Estimates from a network trained on simulations for possibly hypothetical materials (not first-principles results):

ML-r2SCAN run on BaPdF4 (I4/mcm, no. 140), (100) face, from the bulk band edges finished: E_vac − E_VBM = 6.4 eV